Estimates for ideal, clean interfaces

| Crystal | Functional | Remark | Result |
|---|---|---|---|
| VB(010) with a Ta(100) overlayer | ML-predicted r2SCAN+rVV10 | - | work of separation (WoS) 4.96 J m-2 |
| InGaN2(010) [wurtzite (10-10)] with a SiS2(010) overlayer | ML-predicted r2SCAN+rVV10 | - | work of separation (WoS) 0.39 J m-2 |
| HfTe2(0001) with a TaAs(101) overlayer | ML-predicted r2SCAN+rVV10 | - | work of separation (WoS) 0.36 J m-2 |
| Al5C3N(0001) with a MgTiO3(0001) overlayer | ML-predicted r2SCAN+rVV10 | - | work of separation (WoS) 0.94 J m-2 |
| NiWO4(120) with a Sb2Te(0001) overlayer | ML-predicted r2SCAN+rVV10 | this method failed a lab check: work of separation | work of separation (WoS) 0.53 J m-2 |
| Ta-terminated Ta2AlC(0001) (211 MAX structure)/Sn(100) interface | ML-predicted r2SCAN+rVV10 | this method has passed no lab check, and failed one on pairs that react | interfacial cleavage energy 3.15 J m-2 |
| LiTaO3(10−10) (lithium niobate structure)/Sc(0001) interface | ML-predicted r2SCAN+rVV10 | this method failed a lab check: a work of adhesion's change between two substrates | interfacial cleavage energy 2.29 J m-2 |
| BeSiN2(010) with a NiAl(110) overlayer | ML-predicted r2SCAN+rVV10 | this method failed a lab check: work of separation | work of separation (WoS) 2.05 J m-2 |